# Properties predicted by machine learning for known or invented materials (not calculations)

CaC2 in P42/mnm, (100) face | ML-r²SCAN | γ_surf: 0.5 J m-2